At the ML-r2SCAN with HSE06's shift level, a-(In2O3)0.534(Al2O3)0.161(SnO2)0.305 (remark: a learned potential made the glass; this method failed a lab check) shows an estimated Tauc gap of 2.40 eV.